These notes report only estimates from a machine-learned model of what the named methods would give, not calculations or measurements. Some random noise has been added.

In the case of the Ba-Ag pair (Ba_Ge–Ag_i) in zinc-blende Si0.5Ge0.5 (ordered alloy structure), the binding energy (positive if they attract) (between neutral defects) from estimated HSE06 is about 2.7 eV.
We consider the (As_Ge + As_Ge) complex in diamond-cubic Ge (Fd-3m), for which the estimated HSE06 binding energy Eb (positive = bound) for neutral pair from neutral constituents is about 0.4 eV.
Estimated r²SCAN interfacial work of separation for the Ir(111)/GeO2(0001) (quartz structure) stack with nitrogen impurities at 2.4e14 cm⁻² between the layers (remark: not checked against measurements): about 0.1 J/m².
Density functional theory with estimated HSE06 puts the vacancy-dopant cluster binding energy (amount by which the neutral cluster lies below all its isolated neutral parts) for the SAs2V complex in diamond-cubic Ge at about 5.48 eV.
